Formula	Method	Remark	Work per unit area to separate the interface into two free surfaces [J m⁻²]
Fm-3m Pt(110) on R32 Ga7Te10(01-12)	ML-r2SCAN+rVV10	this method failed a lab check	2.4